Properties predicted by machine learning for known or invented materials (not first-principles results).

At the ML-r²SCAN level, potassium cadmium scandium telluride (KCd$_6$ScTe$_8$) [#164] shows an electronic permittivity by r2SCAN of 7.3.

At the ML-r2SCAN+U and HSE06 level, magnesium zirconium vanadium oxide (MgZrV$_2$O$_6$) [#1] shows an electronic permittivity of 4.5.

At the ML-HSE06 level, ordered Ba$_{0.5}$Sr$_{1.5}$Ac$_2$O$_5$ [#2] shows an electronic permittivity of 3.6.

According to ML-r²SCAN, Rb2HfO3 [Pnma] has an electronic permittivity of 3.0.